Calculated results with some random noise added

Al on Zr's site next to interstitial H in monoclinic ZrO2 was studied in approximate HSE06, where its binding energy at E_F = mid-gap equals 0.7 eV.
N at a site normally held by O in the first coordination shell of the Hf_Al substitutional defect in α-Al2O3 was studied in approximate HSE06 (remark: Hf_Al–N_O(+4) may not be converged; N_O(+4) may not be converged), where its binding energy (positive if they attract) (Fermi level at the valence band's top) equals -1.58 eV.
Within approximate HSE06, the V_Be defect paired with an empty Be lattice site at nearest-neighbour distance in alpha-BeO (remark: v_Be–v_Be can rearrange into a lower defect) is found to have a charge-conserving binding energy for v_Be(-1) + v_Be(0) → v_Be–v_Be(-1) of 0.87 eV.
Within approximate HSE06, an extra, interstitial O atom beside a F interstitial in SiGe, ordered as zinc blende (the real alloy is random) (remark: F_i can rearrange into a lower defect) is found to have a defect-pair binding energy for F_i(-1) + O_i(0) → F_i–O_i(-1) of 0.52 eV.